Ti2Nb2Al2Ga5Pd5 in Cmmm by ML-r2SCAN meta-GGA => reflectance at 550 nm 54 %
Sc2RuIn2 in I4/mmm by ML-r2SCAN meta-GGA => reflectance at 550 nm 57 %
ZrPd6Pt2 in C2/m by ML-r2SCAN meta-GGA => reflectance at 550 nm 61 %
La6Al3S14 in P3 by ML-r2SCAN meta-GGA => reflectance at 550 nm 21 %
MgCoGa5 in F-43m by ML-r2SCAN meta-GGA => reflectance at 550 nm 64 %
Y6C2NAg3 in C2/m by ML-r2SCAN meta-GGA => reflectance at 550 nm 46 %
La4Ir2Sn in I-42d by ML-r2SCAN meta-GGA => reflectance at 550 nm 48 %
ScFeZn2 in I-4 by ML-r2SCAN meta-GGA => reflectance at 550 nm 54 %
Fe6Ag in R-3m by ML-r2SCAN meta-GGA => reflectance at 550 nm 53 %
YAg4Sb in P6_222 by ML-r2SCAN meta-GGA => reflectance at 550 nm 59 %
Rb2La3YSn5Bi3 in P31m by ML-r²SCAN+rVV10 => reflectance at 550 nm 43 %
Y2Rh5Zn5 in Pmmm by ML-r2SCAN meta-GGA => reflectance at 550 nm 61 %
Sr2Ir3As4 in Fmmm by ML-r2SCAN meta-GGA => reflectance at 550 nm 44 %
MnTiSi4 in P4/mmm by ML-r2SCAN meta-GGA => reflectance at 550 nm 47 %
Ba2Zr7GaN5O8 in P-1 by ML-r2SCAN meta-GGA => reflectance at 550 nm 18 %
Ti3V3N2O in P4/mmm by ML-r2SCAN meta-GGA => reflectance at 550 nm 53 %
Sr2Ga5 in Ibam by ML-r2SCAN meta-GGA => reflectance at 550 nm 55 %
AgZnCu4 in P2_1/m by ML-r2SCAN meta-GGA => reflectance at 550 nm 76 %
LaCaMgZn in P4mm by ML-r2SCAN meta-GGA => reflectance at 550 nm 62 %
Ba3PdPt in P21/c by ML-r2SCAN meta-GGA => reflectance at 550 nm 36 %
Y3PdAl2Sn3 in P-62m by ML-r2SCAN meta-GGA => reflectance at 550 nm 52 %
Pd3Ir7 in C2/m by ML-r2SCAN meta-GGA => reflectance at 550 nm 78 %
V6CuSn in Pm-3 by ML-r2SCAN meta-GGA => reflectance at 550 nm 58 %
Sr4Au9Al13 in P-6m2 by ML-r2SCAN meta-GGA => reflectance at 550 nm 55 %
Ti2Pd15Ag2 in R-3m by ML-r2SCAN meta-GGA => reflectance at 550 nm 64 %
YMgPt2Ga2 in P-3m1 by ML-r2SCAN meta-GGA => reflectance at 550 nm 52 %
InGa8Zn2 in C2/m by ML-r2SCAN meta-GGA => reflectance at 550 nm 78 %
AlTi15O32 in Cmmm by ML-r²SCAN+U => reflectance at 550 nm 21 %
CsNb2S4 in Pnnm by ML-r²SCAN+rVV10 => reflectance at 550 nm 31 %
Nb3Mn8Rh in P3m1 by ML-r2SCAN meta-GGA => reflectance at 550 nm 57 %
Ba3Pt2Ag in P4/mmm by ML-r2SCAN meta-GGA => reflectance at 550 nm 47 %
Y2Pd3Ag2 in C2/m by ML-r2SCAN meta-GGA => reflectance at 550 nm 44 %